amorphous 77.1SiO₂·18.8TiO₂·4.2Al₂O₃ / ML-r²SCAN (remark: a learned potential made the glass) / E_form: -3.0 eV atom⁻¹